Machine-learning estimates, not calculations

cubic MgAu(111) on an ε-Ni3N(0001) substrate was studied in ML-predicted r2SCAN+rVV10, where its interface separation energy equals 3 J/m².
Within ML-predicted r2SCAN+rVV10, hexagonal C(0001) on a monoclinic Zn2V2O7(021) substrate (remark: this method failed a lab check: work of separation) is found to have an interface separation energy of 0.23 J/m².
Within ML-predicted r2SCAN+rVV10, cubic NaCl(100) on a t-ZrO2(100) substrate is found to have an interface separation energy of 0.5 J/m².
Within ML-predicted r2SCAN+rVV10, orthorhombic CdP2(100) on a cubic MgS(100) substrate is found to have an interface separation energy of 0.53 J/m².